Neural-network predictions for real and hypothetical materials (not calculations)

According to ML-DFT-r2SCAN, PoO_x-inserted amorphous SiO₂/HfO₂ (remark: a learned potential made the glass; this method failed a lab check; the HfO2 is largely crystalline) has a threshold voltage shift ΔVth of -0.844 V.
At the ML-DFT-r2SCAN level, the a-SiO₂/a-HfO₂ heterostructure with a ternary oxide interlayer of 75 cation% B and 25 cation% Ca (remark: a learned potential made the glass; this method failed a lab check; the HfO2 is largely crystalline) shows a threshold voltage shift ΔVth of -0.463 V.
According to ML-DFT-r2SCAN, the a-SiO₂/thorium oxide/a-HfO₂ heterostructure with an interlayer cation sheet density of 3.6×10¹⁴ cm⁻² (remark: a learned potential made the glass; this method failed a lab check; the HfO2 is largely crystalline) has a threshold voltage shift ΔVth of -0.413 V.
At the ML-DFT-r2SCAN level, amorphous SiO2/HfO2 with an oxide layer of 75% Ga and 25% Ge (remark: a learned potential made the glass; this method failed a lab check; the HfO2 is largely crystalline) shows a threshold voltage shift ΔVth of 0.111 V.
According to ML-DFT-r2SCAN, the a-SiO₂/a-HfO₂ heterostructure with a ternary oxide interlayer of 75 cation% La and 25 cation% Sc (remark: a learned potential made the glass; this method failed a lab check; the HfO2 is largely crystalline) has a threshold voltage shift ΔVth of -0.540 V.
At the ML-DFT-r2SCAN level, amorphous SiO2/HfO2 with an oxide layer of 75% Cs and 25% Gd (remark: a learned potential made the glass; this method failed a lab check; the HfO2 is largely crystalline) shows a threshold voltage shift ΔVth of -1.772 V.
At the ML-DFT-r2SCAN level, amorphous SiO2/HfO2 with an oxide layer of 50% La and 50% Yb (remark: a learned potential made the glass; this method failed a lab check; the HfO2 is largely crystalline) shows a threshold voltage shift ΔVth of -0.468 V.
At the ML-DFT-r2SCAN level, the a-SiO₂/a-HfO₂ heterostructure with a ternary oxide interlayer of 75 cation% Sr and 25 cation% W (remark: a learned potential made the glass; this method failed a lab check; the HfO2 is largely crystalline) shows a threshold voltage shift ΔVth of -0.915 V.